Machine-learning estimates, not calculations

monoclinic HfO2 (P21/c), Si_O substitutional defect and the Mg-on-Hf substitution on neighbouring sites
functional: ML-estimated HSE06
binding energy of the neutral pair: 5.55 eV

InGaZnO4 (P2/m), Li_Zn substitution beside La replacing a Ga atom, an ordered alloy
functional: ML-estimated HSE06
energy released by the reaction La_Ga(+1) + Li_Zn(0) → La_Ga–Li_Zn(+1): 0.6 eV

4H-SiC, O replacing a C atom paired with a Na interstitial
functional: surrogate HSE06
fixed-charge binding energy for O_C(+2) + Na_i(+1) → O_C–Na_i(+3): -0.95 eV